These calculated values have been blurred a little, so none is exact

- alpha-quartz SiO2 in P3221, trigonal, Zr_{Si}-V_{O}: approximate DFT-HSE06 E_bind (neutral pair from neutral constituents, positive means attraction) -0.04 eV
- alpha-Al2O3, C_{Al}-Mg_{Al}: approximate DFT-HSE06 (0/-1) defect level below the bottom of the conduction band 3.06 eV
- m-HfO2, Si_{Hf}-Cu_{i}: approximate DFT-HSE06 (+1/0) defect level above the top of the valence band 4.16 eV
- monoclinic ZrO2 in P21/c, monoclinic, Ca_{Zr}-Ca_{Zr}: approximate DFT-HSE06 (remark: the host may rearrange around Ca_Zr–Ca_Zr(+1); a lower state of Ca_Zr–Ca_Zr(+1) may be missing; the host may rearrange around Ca_Zr(0)) E_bind ((Ca_{Zr}-Ca_{Zr}) (q = +1) from Ca_{Zr} (q = 0) + Ca_{Zr} (q = 0) + h⁺, positive means attraction) 0.82 eV
- wurtzite AlN in P63mc, Y on Al's site next to a vacancy of Al: approximate DFT-HSE06 (remark: Y_Al–v_Al can rearrange into a lower defect; v_Al can rearrange into a lower defect) E_bind ((Y_{Al}-V_{Al}) (q = -2) from Y_{Al} (q = 0) + V_{Al} (q = -2), positive means attraction) 0.6 eV
- Ga2O3 in C2/m, As migration by the interstitial mechanism, β-phase, charge +5: approximate DFT-r2SCAN (remark: r2SCAN's barrier changed by +0.31 eV from the smaller supercell to the larger, so it may not be converged in the cell's size; In r2SCAN a form with the displaced host atom further from the guest, or the host further rearranged, lies up to 0.4 eV below the lowest compact form) E_m along [0 0 1] 1.4 eV
- SiC in P63mc, hexagonal, S–vacancy pair moving on the Si sublattice, 4H, 1+ charge state, unpaired electrons: 1: approximate DFT-r2SCAN E_mig within the (0 0 1) plane 5.66 eV
- HfZrO4 in Pc, F on O's site next to Si on Hf's site, an ordered alloy: approximate DFT-HSE06 (remark: some electrons of F_O–Si_Hf(-3) may be the host's own; some electrons of F_O–Si_Hf(-5) may be the host's own; F_O–Si_Hf(-5) may not be converged) (-3/-5) defect level above the top of the valence band 5.95 eV